Estimated by a model fitted to DFT

crystal & space group & case & functional & result \\
\hline
diamond cubic Si & - & Ni on Si's site next to Pd on Si's site & ML-HSE06 & stabilization energy of the pair in Ni_Si(0) + Pd_Si(0) → Ni_Si–Pd_Si(0) 1.29 eV \\
α-Al2O3 & - & hydrogen atom at an interstitial site beside tin on the aluminum site & surrogate HSE06 & binding energy (positive if they attract) (Sn_Al(+1) + H_i(+1) → Sn_Al–H_i(+2)) -0.33 eV \\
β-Ga2O3 & - & nearest-neighbour pair of an extra F atom between lattice sites and an extra Be atom between lattice sites & ML-HSE06 & binding energy (positive if they attract) (Fermi level at the host's own trapped hole's level) -0.01 eV \\
zinc-blende ZnS & - & substitutional Cl on the S sublattice next to Ti in place of one Zn atom & ML-predicted HSE06 & fixed-charge binding energy (q = +1) 0.4 eV \\
monoclinic ZrO2 & - & Ti_Zr-N_i pair & ML-estimated HSE06 & charge-conserving binding energy for Ti_Zr(0) + N_i(-1) → Ti_Zr–N_i(-1) 0.41 eV \\
monoclinic HfO2 & - & Se replacing an O atom next to an extra, interstitial Be atom & ML-HSE06 & binding energy for E_F pinned at the host's own trapped hole's level -2.63 eV \\
C & Fd-3m & Si_C-Li_i pair & ML-HSE06 & neutral binding energy 0.49 eV \\
4H-SiC & - & Cl on C's site next to F on C's site & ML-predicted HSE06 & reaction energy gain for Cl_C(+3) + F_C(+1) → Cl_C–F_C(+4) -0.14 eV \\
zinc-blende GaP & F-43m & F on P's site next to La on Ga's site & ML-predicted HSE06 & pair binding energy at total charge 0 1.37 eV \\
zinc-blende AlAs & - & nearest-neighbour configuration of Hf on the Al sublattice and one Be atom in an interstitial position & ML-HSE06 & Fermi-level-dependent binding energy at the conduction band's bottom 0.5 eV \\
hafnon, HfSiO4 & - & W on Hf's site next to interstitial K & ML-predicted HSE06 & energy gain upon W_Hf(-3) + K_i(-1) → W_Hf–K_i(-4) 1.91 eV \\
rutile SnO2 & P42/mnm & Zr at a site normally held by Sn adjacent to substitutional B on the Sn site & estimated HSE06 & reaction energy gain for B_Sn(+1) + Zr_Sn(+1) → B_Sn–Zr_Sn(+2) 0.58 eV \\
β-Si3N4 & - & nearest-neighbor pair of a S atom occupying a N site and a Ga atom occupying a Si site & ML-estimated HSE06 & binding energy for E_F pinned at mid-gap 1.03 eV \\
zircon, ZrSiO4 & - & Li substituting for Si with Ga at a site normally held by Si as its nearest neighbour & estimated HSE06 & binding energy of the complex formed via Ga_Si(-1) + Li_Si(+1) → Ga_Si–Li_Si(0) 0.62 eV \\
rutile TiO2 & P42/mnm & one Al atom in place of a host Ti atom immediately neighbouring the Ge-on-Ti substitution & ML-predicted HSE06 & fixed-charge binding energy (q = +1) 0.07 eV \\
zincite (ZnO) & - & Cl on the O site next to substitutional Zn on the O sublattice & estimated HSE06 & energy gain upon Cl_O(+1) + Zn_O(+4) → Cl_O–Zn_O(+5) -1.29 eV \\
Hf0.5Zr0.5O2 in hafnia's polar orthorhombic form, with Hf and Zr in alternate (001) planes & - & Sb_Hf-Zr_O pair & ML-predicted HSE06 & binding energy of the complex formed via Sb_Hf(-1) + Zr_O(-2) → Sb_Hf–Zr_O(-3) 1.15 eV \\
h-BN & - & O-on-N substitution and substitutional Sb on the B site side by side & ML-predicted HSE06 & complex binding energy with E_F at the valence band's top -1.85 eV \\
molybdenite (MoS2) & P63/mmc & C at an interstitial site and Sr at a site normally held by Mo on neighbouring sites & surrogate HSE06 & E_B (neutral) 2.59 eV \\
2H-WS2 & P63/mmc & nearest-neighbor pair of a Cu_i interstitial and In substituting for W & surrogate HSE06 & neutral complex dissociation energy 1.89 eV \\
zinc-blende ZnTe & - & nearest-neighbour configuration of the W-on-Zn substitution and F at a site normally held by Te & ML-estimated HSE06 & complex binding energy with E_F at the valence band's top -0.29 eV \\
wurtzite AlN & P63mc & Ba occupying one Al site with the Ga_Al substitutional defect as its nearest neighbour & estimated HSE06 & binding energy of the +2 complex 0.12 eV \\
ZB GaAs & - & Si_As substitution beside Ag at a Ga site & surrogate HSE06 & charge-neutral pair binding energy 0.46 eV \\
zinc-blende ZnSe & - & In on Zn's site next to P on Zn's site & ML-estimated HSE06 & binding energy (positive if they attract) (between neutral defects) 1.29 eV \\